Formula	Symmetry	Case	Method	Remark	Defect formation energy at the valence band maximum (q = 0) [eV]
Ba2SeS	R-3m	N-on-Se substitution (N_{Se}), at the chemical potential limit most favorable to the defect	ML-r²SCAN+rVV10 with HSE06 band edges	further charges may be stable	1.58